Machine-learning estimates, not calculations

crystal, symmetry, system, theory, remark, result
sapphire (Al2O3), -, Li substituting for Al in the first coordination shell of Sc occupying one Al site, surrogate HSE06, shallow levels aren't counted, -1/-2 thermodynamic level (from VBM) 1.62 eV
beta-Si3N4, P63/m, nearest-neighbor pair of a V_Si vacancy and a B atom occupying a Si site, estimated HSE06, shallow levels aren't counted, transition level for -2/-3 relative to the VBM 2.41 eV
4H-SiC, P6₃mc, complex of vanadium substituting for carbon and fluorine substituting for carbon, surrogate HSE06, shallow levels aren't counted, charge-state transition level (+/0) referenced to the VBM 2.25 eV
wurtzite GaN, -, Cu interstitial next to the C_Ga substitutional defect, ML-HSE06, shallow levels aren't counted, E(+3/+2) − E_VBM 0.22 eV
monoclinic ZrO2, P21/c, complex of potassium on the zirconium site and tungsten on the zirconium site, ML-predicted HSE06, shallow levels aren't counted, -1/-2 ionization level above the VBM 3.65 eV
rutile TiO2, -, complex of aluminum in place of one titanium atom and rhenium in place of one titanium atom, ML-predicted HSE06, shallow levels aren't counted, "+1/0 level, VBM-referenced 2.55 eV"
alpha-quartz SiO2, P3221, F_O-Sc_Si complex, ML-predicted HSE06, shallow levels aren't counted, 0/-2 ionization level above the VBM 6.56 eV
alpha-quartz GeO2, P3121, La on Ge's site next to Ni on Ge's site, ML-HSE06, shallow levels aren't counted, +1/0 thermodynamic level (from VBM) 1.45 eV
CuAu-type InGaAs2, -, "C on the Ga site paired with Cl on the As site, an ordered alloy", estimated HSE06, shallow levels aren't counted, +1/0 ionization level above the VBM 0.61 eV
HfO2, Pca21, Na at a site normally held by Hf as a nearest neighbour of one Cu atom in place of a host Hf atom, surrogate HSE06, shallow levels aren't counted, ε(-4/-5) above the valence band maximum 2.55 eV
"Hf0.5Zr0.5O2 in hafnia's polar orthorhombic form, with Hf and Zr in alternate (001) planes", -, substitutional Mg on the Hf site with an extra H atom between lattice sites as its nearest neighbour, ML-estimated HSE06, shallow levels aren't counted, transition level above valence band (+2/+1) 0.51 eV
B1 MgO, -, Fe_Mg-Y_Mg complex, ML-predicted HSE06, shallow levels aren't counted, transition level above valence band (+2/+1) 2.91 eV
bixbyite Y2O3, -, Mo on Y's site next to interstitial Na, surrogate HSE06, shallow levels aren't counted, -1/-2 level relative to the VBM 5.52 eV
wurtzite AlN, -, complex of lithium substituting for aluminum and the aluminum vacancy, surrogate HSE06, shallow levels aren't counted, ε(+1/0) − E_V 1.09 eV
zinc-blende GaAs, -, vacancy on the gallium site beside a Nb_Ga substitution, ML-estimated HSE06, shallow levels aren't counted, transition level above valence band (-1/-2) 1.04 eV
wurtzite ZnO, -, nearest-neighbour pair of one Ag atom in place of a host Zn atom and Lu substituting for Zn, ML-estimated HSE06, shallow levels aren't counted, transition level above valence band (+1/0) 0.73 eV
C-type Sc2O3, -, Ti on Sc's site next to a vacancy of O, surrogate HSE06, shallow levels aren't counted, transition level above valence band (+2/+1) 3.62 eV
Cu2O, Pn-3m, first-neighbour pair formed by interstitial K and one Mn atom in place of a host Cu atom, ML-predicted HSE06, shallow levels aren't counted, "+2/+1 level, VBM-referenced 0.85 eV"
cubic BN, -, Mg on B's site next to a vacancy of N, ML-estimated HSE06, shallow levels aren't counted, transition level above valence band (0/-1) 4.84 eV
diamond-cubic Ge, Fd-3m, As on Ge's site next to Au on Ge's site, surrogate HSE06, shallow levels aren't counted, thermodynamic -1/-2 level above the valence band 0.71 eV
bromellite (BeO), -, complex of Ga in place of one Be atom and Sc at a Be site, ML-HSE06, shallow levels aren't counted, location of ε(0/-2) above the valence band edge 8.03 eV
diamond, -, complex of Be at a C site and an O_i interstitial, ML-HSE06, shallow levels aren't counted, (+1/0) level measured from the valence band maximum 0.79 eV
β-Ga2O3, -, Y_Ga-V_Ga complex, estimated HSE06, shallow levels aren't counted, location of ε(+1/0) above the valence band edge 1.16 eV
rhombohedral LaAlO3, R-3c, nearest-neighbour pair of a single Na atom replacing La and the H interstitial, ML-predicted HSE06, shallow levels aren't counted, transition level above valence band (+1/0) 0.28 eV